According to ML-r2SCAN+rVV10, amorphous Ag₇S₉₃ (remark: a learned potential made the glass) has a modulus of elasticity in tension of 14.2 GPa.
According to ML-r2SCAN+rVV10, amorphous Ga₅₇S₁₅Se₂₈ (remark: a learned potential made the glass) has a modulus of elasticity in tension of 59 GPa.
At the ML-r2SCAN+rVV10 level, amorphous Nb₀.₇₅Te₀.₂₅O₂.₃₇₅ (remark: a learned potential made the glass) shows a modulus of elasticity in tension of 62 GPa.
At the ML-r2SCAN+rVV10 level, amorphous C-H (25 at.% H, balance C, density 2.310 g/cm³) (remark: a learned potential made the glass) shows a modulus of elasticity in tension of 294 GPa.